Ca₄H₆S (space group P4₂/nmc) / ML-r2SCAN with spin–orbit coupling / r2SCAN gap with the coupling 3.1 eV
Hf₃Mn₄Nb (space group Pmmm) / ML-DFT-r2SCAN / Debye temperature 306 K